# ML estimates for possibly hypothetical materials (not first-principles results)

We ran ML-r²SCAN on Ca3Si4 (Immm) and found that its Drude plasma energy ħΩ_p is 3.65 eV.

We ran ML-r²SCAN on Rh₂La₂Si₂C (No. 12) and found that its modulus of rigidity is 49 GPa.

When Be₅O₅H (No. 8) is calculated with ML-r²SCAN, the electronic dielectric constant is 2.90.

We ran ML-r2SCAN+rVV10 on VTaAg₆S₈ (No. 115) (T = 300 K) and found that its kL (no isotope scattering) is 1.32 W/m·K.

When CuZn(110) on Ni2Si(101) (Co2Si structure) is calculated with ML-r2SCAN+rVV10 (remark: this method failed a lab check), the work of interfacial separation per unit area is 3.24 J m-2.

We ran ML-HSE06 on amorphous As55Y37Al8 oxynitride with 24% N (remark: a learned potential made the glass) and found that its predicted band gap (tail states included) is 3.83 eV.

When a substitutional Ga impurity at the Bi site in Bi₁₂SiO₂₀ (bismuth silicon oxide) (No. 197) (in the growth regime where the defect forms most readily) is calculated with ML-r2SCAN with HSE06 band edges (remark: further charges may be stable), the defect formation energy E^f for a mid-gap Fermi level is 1.43 eV.

We ran ML-r2SCAN, quasi-harmonic to first order on Ga₈Al₁₆Sr₉Ba₃ (No. 156) and found that its r2SCAN-calculated average linear thermal expansivity at T = 300 K is 15.3 ppm/K.